Machine-learning estimates, not calculations

[estimated r2SCAN+rVV10] Imma Zn2SnO4(100) [spinel (110)] covered by Pm-3m Sc3InN(110) (remark: this method failed a lab check: work of separation): W_sep = 3.7 J m⁻²
[estimated r2SCAN+rVV10] P4/nmm NdOCl(001) covered by F-43m CdS(100): W_sep = 0.5 J m⁻²
[estimated r2SCAN+rVV10] Pm-3m MgAu(100) covered by P6_3/mmc Nb2GaC(0001): W_sep = 3.3 J m⁻²
[estimated r2SCAN+rVV10] Cmcm CaSO4(001) covered by P6_3/mmc Be(0001) (remark: this method failed a lab check: work of separation): W_sep = 0.4 J m⁻²
[estimated r2SCAN+rVV10] Pm-3n Mo3Ge(100) covered by I4/m Nb4N5(001): W_sep = 3.4 J m⁻²
[estimated r2SCAN+rVV10] Pnma GdGaO3(110) covered by Fd-3m LaRu2(111) (remark: this method failed a lab check: work of separation): W_sep = 2.5 J m⁻²
[estimated r2SCAN+rVV10] P31c Si3N4(10-10) covered by Cc Cu2GeSe3(010): W_sep = 1.2 J m⁻²
[estimated r2SCAN+rVV10] Pm-3m YMg(100) on I41/a BaMoO4(001) (remark: this method failed a lab check: work of separation): W_sep = 2.5 J m⁻²
[estimated r2SCAN+rVV10] Fm-3m Li2O(111) covered by I4_1/amd TaBO4(100): W_sep = 1.5 J m⁻²
[estimated r2SCAN+rVV10] Pnnm FeSe2(001) on I-42m Zr3GeO8(101): W_sep = 0.9 J m⁻²
[estimated r2SCAN+rVV10] P21/m HfS3(001) on F-43m TiNiSn(110): W_sep = 1.5 J m⁻²
[estimated r2SCAN+rVV10] I41/amd Sn(101) on Fm-3m Au(110): W_sep = 1.9 J m⁻²